Machine-learning estimates, not calculations

* TaN(10-10) [P-62m]/trigonal HfTe2(0001): ML-predicted r2SCAN+rVV10 work of separation 1.4 J m-2
* Ce(111) on NiSi2(111) (fluorite structure): ML-predicted r2SCAN+rVV10 (remark: this method has passed no lab check, and failed one on pairs that react) work of separation 3.1 J m-2
* cubic LuRh2(110)/cubic CdSe(110): ML-predicted r2SCAN+rVV10 (remark: this method failed a lab check: work of separation) work of separation 1.9 J m-2
* orthorhombic Cr3C2(100)/cubic Fe3Al(100): ML-predicted r2SCAN+rVV10 work of separation 5.2 J m-2
* P63mc InN(0001)A on P-1 HfZrO4(001) [baddeleyite (001)]: ML-predicted r2SCAN+rVV10 work of separation 2.1 J m-2
* Pt(001) on a HfO2(111) (baddeleyite type) substrate: ML-predicted r2SCAN+rVV10 (remark: this method failed a lab check: a work of adhesion's change between two substrates) work of separation 1.3 J m-2
* Fd-3m ZnAl2O4(110) on P-43m Cu3VSe4(110): ML-predicted r2SCAN+rVV10 work of separation 1 J m-2
* Fm-3m BaF2(110) on Fm-3m NaF(100): ML-predicted r2SCAN+rVV10 work of separation 0.4 J m-2
* cubic LiTl(110)/cubic ScRh3(111): ML-predicted r2SCAN+rVV10 work of separation 2.5 J m-2
* Im-3m Mo(111) on Pnma SnS(100): ML-predicted r2SCAN+rVV10 (remark: this method failed a lab check: work of separation) work of separation 2.6 J m-2
* hexagonal ZrTe(11-20)/cubic YbIn(100): ML-predicted r2SCAN+rVV10 work of separation 1.7 J m-2
* cubic TiC(100)/cubic LuS(100): ML-predicted r2SCAN+rVV10 work of separation 1.6 J m-2
* tetragonal ZrS(001)/hexagonal Na3As(0001): ML-predicted r2SCAN+rVV10 (remark: this method failed a lab check: work of separation) work of separation 0.3 J m-2
* orthorhombic Cu3Sn(100)/trigonal Mg3Sb2(0001): ML-predicted r2SCAN+rVV10 (remark: this method failed a lab check: work of separation) work of separation 1.1 J m-2
* W(110) [Im-3m]/cubic BP(100): ML-predicted r2SCAN+rVV10 (remark: this method failed a lab check: work of separation) work of separation 4.3 J m-2
* Cmcm LaRh(001) on Pnma Pd3B(001): ML-predicted r2SCAN+rVV10 work of separation 3 J m-2
* tetragonal Cu2ZnGeTe4(001)/cubic MgS(100): ML-predicted r2SCAN+rVV10 work of separation 0.4 J m-2
* Pmmn Cu3Sn(021) on P-3m1 ZrS2(0001): ML-predicted r2SCAN+rVV10 (remark: this method failed a lab check: work of separation) work of separation 0.6 J m-2
* Pa-3 PdAs2(111) on R-3m TlSbTe2(0001): ML-predicted r2SCAN+rVV10 (remark: this method failed a lab check: work of separation) work of separation 0.8 J m-2
* cubic Ag2MoO4(111)/hexagonal GaN(0001)A: ML-predicted r2SCAN+rVV10 work of separation 1.7 J m-2
* trigonal Ti2O(01-11)/orthorhombic YSi(111): ML-predicted r2SCAN+rVV10 work of separation 2.4 J m-2
* orthorhombic LaGaO3(110)/rhombohedral ZnSnF6(01-12): ML-predicted r2SCAN+rVV10 work of separation 0.7 J m-2
* I4/mmm In(110) on Cmc21 WP2(021): ML-predicted r2SCAN+rVV10 work of separation 1.4 J m-2
* Pmmn Cu3Ge(001) on P4/nmm CuMnAs(001): ML-predicted r2SCAN+rVV10 work of separation 2.9 J m-2
* trigonal Sb2Te(0001)/cubic AcH2(111): ML-predicted r2SCAN+rVV10 work of separation 1.3 J m-2
* cubic AlP(110)/monoclinic HfSe3(001): ML-predicted r2SCAN+rVV10 work of separation 0.4 J m-2
* Pm-3m Pd3Sn(100) on Pm-3m YAg(110): ML-predicted r2SCAN+rVV10 work of separation 3.7 J m-2
* tetragonal AgInSe2(101)/rhombohedral RbErO2(0001): ML-predicted r2SCAN+rVV10 work of separation 0.3 J m-2
* P63/mmc Pt2B(0001) on Fd-3m Mg2GeO4(111): ML-predicted r2SCAN+rVV10 (remark: this method failed a lab check: work of separation) work of separation 2.1 J m-2
* monoclinic Ir4Si5(001)/orthorhombic PtGe(011): ML-predicted r2SCAN+rVV10 work of separation 2.9 J m-2
* Rh(111) on a Zr-terminated aluminium diboride-type ZrB2(0001) substrate: ML-predicted r2SCAN+rVV10 (remark: this method has passed no lab check, and failed one on pairs that react) work of separation 5.7 J m-2
* tetragonal Sn(100)/cubic Rh2P(110): ML-predicted r2SCAN+rVV10 work of separation 2.2 J m-2